| formula | symmetry | system | theory | surface energy γ [J/m²] |
|---|---|---|---|---|
| Zr2Zn2Y | P4/mbm | (110) surface | ML-DFT (r2SCAN) | 1.65 |
| Rh7PtAl8(114) surface | I4/mmm | - | ML-DFT (r2SCAN) | 1.90 |
| Li19LaFe2Si7 | Pm-3n | (110) surface | ML-DFT (r2SCAN) | 0.76 |
| RbNaPbO3(100) surface | P2_1/m | - | ML-r2SCAN+rVV10 | 0.54 |